Neural-network predictions

ML-r2SCAN+rVV10 run on orthorhombic Sr₁₅Nb₆Mo₂O₈ (#65) finished: plasma frequency = 1.85 eV
ML-r2SCAN meta-GGA run on Sr7H12Cl2 (P-6) finished: static dielectric constant = 9.4